Machine-learning estimates, not calculations

{"compound": "bixbyite In2O3", "space_group": "Ia-3", "system": "As_In substitution paired with an O_i interstitial", "method": "ML-HSE06", "pair binding energy (As_In(+2) + O_i(0) → As_In–O_i(+2)) [eV]": 0.59}
{"compound": "wurtzite GaN", "space_group": "P63mc", "system": "Cu at an interstitial site paired with substitutional Mn on the Ga site at nearest-neighbour distance", "method": "surrogate HSE06", "binding energy (Fermi level at the conduction band's bottom) [eV]": 0.96}
{"compound": "β-Si3N4", "space_group": "P63/m", "system": "one Sr atom in place of a host Si atom immediately neighbouring Si at a site normally held by N", "method": "ML-predicted HSE06", "complex binding energy for total charge 0 [eV]": 2.92}
{"compound": "antiferrodistortive SrTiO3", "system": "F_O-F_O pair", "method": "surrogate HSE06", "binding energy for E_F pinned at the conduction band's bottom [eV]": -0.15}
{"compound": "2H-MoS2", "system": "C_S-Zr_Mo pair", "method": "ML-HSE06", "defect-pair binding energy for C_S(0) + Zr_Mo(-2) → C_S–Zr_Mo(-2) [eV]": 0.03}
{"compound": "monoclinic ZrO2", "system": "Si at a site normally held by Zr adjacent to the Al_Zr substitutional defect", "method": "surrogate HSE06", "charge-conserving binding energy for Al_Zr(0) + Si_Zr(0) → Al_Zr–Si_Zr(0) [eV]": 0.79}
{"compound": "cubic BN", "system": "complex of La substituting for B and a B atom at an interstitial site", "method": "estimated HSE06", "energy released by the reaction La_B(0) + B_i(0) → La_B–B_i(0) [eV]": 1.45}
{"compound": "diamond cubic Si", "space_group": "Fd-3m", "system": "complex of Sb at a Si site and a Li_i interstitial", "method": "ML-predicted HSE06", "binding energy of the complex formed via Sb_Si(+1) + Li_i(+1) → Sb_Si–Li_i(+2) [eV]": -0.4}
{"compound": "InGaZnO4", "space_group": "P2/m", "system": "Ge in place of one In atom paired with a vacant In site, an ordered alloy", "method": "ML-HSE06", "binding energy (positive if they attract) (Ge_In(+1) + v_In(-3) → Ge_In–v_In(-2)) [eV]": 1.3}
{"compound": "ZrSiO4", "space_group": "I41/amd", "system": "complex of a vacant Si site and the V_Zr defect at nearest-neighbour separation", "method": "surrogate HSE06", "reaction energy gain for v_Si(-1) + v_Zr(-4) → v_Si–v_Zr(-5) [eV]": -0.19}
{"compound": "4H-SiC", "system": "nearest-neighbour pair of Cl substituting for C and one O atom in place of a host Si atom", "method": "surrogate HSE06", "association energy for Cl_C(0) + O_Si(0) → Cl_C–O_Si(0) [eV]": 4.38}
{"compound": "monoclinic HfO2", "system": "F_O-P_O complex", "method": "surrogate HSE06", "reaction energy gain for F_O(+1) + P_O(+1) → F_O–P_O(+2) [eV]": 0.13}
{"compound": "rhombohedral LaAlO3", "space_group": "R-3c", "system": "1NN complex of Sn at a site normally held by Al with the Mn interstitial", "method": "estimated HSE06", "pair binding energy at total charge +2 [eV]": -0.05}
{"compound": "HfZrO4", "space_group": "Pc", "system": "interstitial H atom next to Co at an interstitial site, an ordered alloy", "method": "estimated HSE06", "complex binding energy, Co_i(+2) + H_i(+1) → Co_i–H_i(+3) [eV]": -0.27}
{"compound": "θ-Al2O3", "system": "Ta on Al's site next to interstitial Na", "method": "ML-predicted HSE06", "reaction energy gain for Ta_Al(0) + Na_i(+1) → Ta_Al–Na_i(+1) [eV]": 0.37}
{"compound": "monoclinic Ga2O3", "system": "complex of F substituting for O and P substituting for O", "method": "ML-predicted HSE06", "binding energy (positive if they attract) (F_O(+1) + P_O(+3) → F_O–P_O(+4)) [eV]": -0.7}